Estimates, from a fitted model

# ML-estimated indentation hardness [GPa]; ML-estimated melting point [K]; ML-estimated highest phonon frequency [THz]
Mg$_2$P$_{0.72}$Ir$_5$B$_{1.84}$Ga$_{0.16}$, 13 1877 18.7
HfSn2B2, 7.2 1655 19.6
YPd$_3$C, 4.1 1507 16.4
Tb$_3$N$_4$, 10 1932 22.8
Nb2SnO, 4.4 1725 14.8
LaGaN$_2$, 10 1868 20.8
HfZrTaWC$_4$, 22 3396 21.1
Hf$_{0.7}$W$_{0.3}$C, 25 3571 19.8
AlCrTe, 2.7 1312 11.3
CrCFe, 13 1723 19.1
Nb$_9$AlTe$_4$, 5.3 1822 10.4
TeBiGe, 1.0 763 4.62
Ta$_{0.1}$V$_{0.9}$C, 32 2933 22.1
RbGa, 1.0 769 5.37
LaPtY$_4$, 2.1 1398 5.06
Nb3SiB, 19 2559 18.0